Output of a DFT surrogate for materials that may not exist (not first-principles results).

Hf4CoGe (I422, tetragonal) by ML-r²SCAN -> bulk modulus 136 GPa